{"compound": "cubic perovskite-structured KMgF3(110) with a Tl(0001) overlayer", "method": "ML-r²SCAN+rVV10", "remark": "this method failed a lab check", "work of separation W_sep [J m⁻²]": 0.32}